Estimated by a model fitted to DFT

alpha-Al2O3, F in an interstitial position adjacent to O-site C (F_i–C_O) by ML-HSE06 -> binding energy of the complex (energy cost of separating the pair) for (C_O-F_i)^{3+} formed from C_O^{3+} + F_i^{0} 3.85 eV